Estimated by a model fitted to DFT

Task: estimate the surrogate DFT-HSE06 result for a nearest-neighbor Na_Ti–V_Ti pair in anatase (TiO2).
Answer: pairing energy for (Na_Ti-V_Ti)^{0} from Na_Ti^{0} + V_Ti^{0} (> 0 is attractive) 1.21 eV

Task: estimate the ML-estimated DFT-HSE06 result for Se on O's site next to interstitial Cu in β-Ga2O3 [C2/m].
Answer: pairing energy for neutral defects (> 0 is attractive) 0.34 eV

Task: estimate the estimated DFT-HSE06 result for Lu on Hf's site next to interstitial Co in monoclinic HfO2 [P21/c].
Answer: pairing energy for neutral defects (> 0 is attractive) 4.03 eV

Task: estimate the estimated DFT-HSE06 result for a nearest-neighbor Mo_Si–V_O pair in sinoite (Si2N2O).
Answer: pairing energy for (Mo_Si-V_O)^{0} from Mo_Si^{0} + V_O^{0} (> 0 is attractive) 1.38 eV

Task: estimate the ML-DFT-HSE06 result for a nearest-neighbor Pd_Si–V_Si pair in Si.
Answer: pairing energy for neutral defects (> 0 is attractive) 2.36 eV

Q: What does estimated DFT-HSE06 give for a nearest-neighbor C_Si–Ta_Si pair in beta-Si3N4 (remark: shallow levels aren't counted)?
A: The transition level ε(2+/1+) measured down from the CBM is 5.75 eV.

Task: estimate the surrogate DFT-HSE06 result for interstitial Cl next to interstitial Co in diamond-cubic Ge [Fd-3m] (remark: shallow levels aren't counted).
Answer: transition level ε(1+/0) measured from the VBM 0.56 eV

Task: estimate the ML-DFT-HSE06 result for a nearest-neighbor Ge_Hf–Fe_i pair in monoclinic ordered Hf0.5Zr0.5O2 [Pc, monoclinic] (alloy in an ordered configuration).
Answer: pairing energy for Fermi energy at the conduction band edge (> 0 is attractive) 0 eV